Machine-learning estimates, not calculations

Crystal; Functional; Remark; Work of separation [J/m²]
hexagonal Ti(0001) on top of CsCl-type YAg(110); ML-estimated r2SCAN+rVV10; -; 2.89
tetragonal V8N(110) on top of cubic LuNiSb(110); ML-estimated r2SCAN+rVV10; this method failed a lab check: work of separation; 2.95
cubic TaC(100) on top of cubic GaN(110); ML-estimated r2SCAN+rVV10; this method failed a lab check: work of separation; 2.41
tetragonal Fe2B(001) on top of cubic Nb3Al2C(100); ML-estimated r2SCAN+rVV10; -; 4.33
bcc Cr(100) on top of tetragonal Ca4As2O(103); ML-estimated r2SCAN+rVV10; this method failed a lab check: work of separation; 1.49
B2 LiTl(110) on top of orthorhombic BaBr2(100); ML-estimated r2SCAN+rVV10; this method failed a lab check: work of separation; 0.54
orthorhombic ZrPtGe(100) on top of tetragonal CuAl2(101); ML-estimated r2SCAN+rVV10; -; 3.36
Cmcm ScGe2(010) on P63/mmc PtSb(10-10); ML-estimated r2SCAN+rVV10; -; 1.69
wurtzite-derived Mg2PN3(100) on top of ε-GaSe(0001); ML-estimated r2SCAN+rVV10; -; 0.34
orthorhombic Ni2Si(001) on top of MgCu2-type HfMo2(100); ML-estimated r2SCAN+rVV10; -; 5.01
hexagonal NbAu2(10-10) on top of D8m W5Si3(101); ML-estimated r2SCAN+rVV10; -; 5.22
cubic ScAl3(111) on top of rhombohedral CaPdF6(11-20); ML-estimated r2SCAN+rVV10; this method failed a lab check: work of separation; 3.96
P-421c Pd4S(110) on P63/mmc SrCuAs(0001); ML-estimated r2SCAN+rVV10; this method failed a lab check: work of separation; 2.36
trigonal HfSe2(0001) on top of cubic MgSe(100); ML-estimated r2SCAN+rVV10; -; 0.27
cubic Sr3SnO(100) on top of polar orthorhombic ZrO2(100); ML-estimated r2SCAN+rVV10; this method failed a lab check: work of separation; 1.79
R-3m Ti8C5(01-15) on I4/mmm In(110); ML-estimated r2SCAN+rVV10; -; 2.64
t-HfO2(001) on top of polar orthorhombic ZrO2(110); ML-estimated r2SCAN+rVV10; -; 2.27
Pm-3m ScPt3(110) on Pm-3m SrHg(110); ML-estimated r2SCAN+rVV10; -; 3.39
Pmmn Cu3Ge(100) on F-43m InSb(111)A; ML-estimated r2SCAN+rVV10; this method failed a lab check: work of separation; 1.17
α-GaF3(0001) on top of SiO2(101) [I-42d]; ML-estimated r2SCAN+rVV10; -; 1.45
Mn5Si3-type Ti5Si3(10-10) on top of γ-Sr2GeSe4(010); ML-estimated r2SCAN+rVV10; this method failed a lab check: work of separation; 2.29
rhombohedral RbHoSe2(10-14) on top of ε-ZnO2H2(010); ML-estimated r2SCAN+rVV10; -; 0.9
hexagonal Be(0001) on top of cubic TiPtSn(100); ML-estimated r2SCAN+rVV10; this method failed a lab check: work of separation; 2.47
Ni(001) on BN(0001) (layered boron nitride type); ML-estimated r2SCAN+rVV10; this method failed its lab check; 0.54